Surrogate-model predictions

{"compound": "cubic perovskite-type KTaO₃ (110)/Cu (001) interface", "method": "ML-predicted r2SCAN+rVV10", "remark": "this method failed a lab check: a work of adhesion's change between two substrates", "work of separation [J/m²]": 0.9}
{"compound": "Pm-3m YPd3(100) on P63/mmc LaSeF(10-10)", "method": "ML-predicted r2SCAN+rVV10", "remark": "this method failed a lab check: work of separation", "work of separation [J/m²]": 1.1}
{"compound": "orthorhombic BaCO₃ (001)/rhombohedral Ba₃Nb₂O₈ (01-12)", "method": "ML-predicted r2SCAN+rVV10", "work of separation [J/m²]": 0.7}
{"compound": "Li(110) on ZrO2-ended BaZrO3(001) (cubic perovskite structure)", "method": "ML-predicted r2SCAN+rVV10", "remark": "this method failed a lab check: a work of adhesion's change between two substrates", "work of separation [J/m²]": 1.1}
{"compound": "R-3m HgIn(11-20) on Pnma NiSi(111)", "method": "ML-predicted r2SCAN+rVV10", "work of separation [J/m²]": 2.2}
{"compound": "WC-type ZrTe (10-11)/hexagonal Hf₅Ge₃ (0001)", "method": "ML-predicted r2SCAN+rVV10", "work of separation [J/m²]": 2.4}
{"compound": "tetragonal CuMnAs (001)/TaN (10-11) [P-62m]", "method": "ML-predicted r2SCAN+rVV10", "work of separation [J/m²]": 2.7}
{"compound": "Pnma CoB(210) on Im-3m Ta(110)", "method": "ML-predicted r2SCAN+rVV10", "work of separation [J/m²]": 5.2}